Values estimated by a neural network for materials that may not exist

With ML-r2SCAN+rVV10 shifted to the HSE06 gap, we obtain for monoclinic Rb3InS3 (C2/m) a Δn (long-wavelength limit) of 0.076. Calculations on orthorhombic YReAgSe2S2 (Cmmm) with ML-r2SCAN shifted to the HSE06 gap yield a Δn (long-wavelength limit) of 0.31. Calculations on orthorhombic C15H13Cl4As3Zn (Imm2) with ML-r2SCAN+rVV10 shifted to the HSE06 gap yield a Δn (long-wavelength limit) of 0.173. Calculations on tetragonal Ca5Ho8Zn4O21 (I4/m) with ML-r2SCAN shifted to the HSE06 gap yield a Δn (long-wavelength limit) of 0.0102. With ML-r2SCAN shifted to the HSE06 gap, we obtain for rhombohedral Pb2TiSnO6 (R3) a Δn (long-wavelength limit) of 0.058. With ML-r2SCAN+rVV10 shifted to the HSE06 gap, we obtain for trigonal Ca8Si3Ge3Br2F2 (P-3) a Δn (long-wavelength limit) of 0.36. Calculations on trigonal AlCr3Cu4As4O20 (P3) with ML-r2SCAN+U shifted to the HSE06 gap yield a Δn (long-wavelength limit) of 0.071. With ML-r2SCAN+rVV10 shifted to the HSE06 gap, we obtain for Cu32H36F2N4O4Ru (P-1) a Δn (long-wavelength limit) of 0.192. With ML-r2SCAN shifted to the HSE06 gap + SOC, we obtain for monoclinic CsBiW2O8 (C2/c) a Δn (long-wavelength limit) of 0.061. Calculations on tetragonal NaAl5Se8 (P-42m) with ML-r2SCAN+rVV10 shifted to the HSE06 gap yield a Δn (long-wavelength limit) of 0.034. With ML-r2SCAN+rVV10 shifted to the HSE06 gap, we obtain for tetragonal Dy3Y3IrI5Cl5 (P-4m2) a Δn (long-wavelength limit) of 0.36. With ML-r2SCAN shifted to the HSE06 gap, we obtain for tetragonal Rb2GaF5 (P4/mmm) a Δn (long-wavelength limit) of 0.0067.